crystal & symmetry & case & method & remark & result \\
\hline
Ge$_{0.18}$Te$_{0.3}$Se$_{0.52}$ glass & - & - & an ML model of a learned potential & - & mass density ρ$_m$ 4.54 g/cc \\
LiGaAl$_2$As$_2$Se$_2$ & P-4m2, No. 115 & - & ML-DFT-r2SCAN & without LO-TO splitting & highest phonon wavenumber at q = 0 (without LO–TO splitting) 418 cm^-1 \\
LiCuHgGeS4 & R3 & Pr on Li's site & ML-r2SCAN with HSE06 band edges & further charges may be stable; 4f levels left out & transition level ε(+/0) measured from the VBM 1.55 eV \\
hafnium trialuminide contact to silicon(110), with Sb segregation & - & - & ML-r2SCAN with HSE06 band edges & this method failed a lab check & n-type SBH 0.27 eV \\
Ga$_{0.06}$Te$_{0.05}$Se$_{0.89}$ glass & - & - & an ML model of a learned potential & - & mass density ρ$_m$ 4.26 g/cc \\
Mn$_3$Pd(11-20) surface & R-3m, No. 166 & - & ML-DFT-r2SCAN & - & WF 4.09 eV \\
In$_{0.25}$Al$_{0.5625}$Ga$_{0.1875}$As$_{0.0625}$P$_{0.9375}$/ZnS$_{1-x}$Te$_x$ (x = 0.4375) grown on GaAs(001) & - & - & ML-HSE06 + spin-orbit coupling & this method failed a lab check & VBO (In$_{0.25}$Al$_{0.5625}$Ga$_{0.1875}$As$_{0.0625}$P$_{0.9375}$ relative to ZnS$_{0.5625}$Te$_{0.4375}$) -0.20 eV \\
Si$_{0.06}$Sb$_{0.23}$Se$_{0.71}$ glass & - & - & ML-r2SCAN+rVV10 & a learned potential made the glass & Young modulus 17.0 GPa \\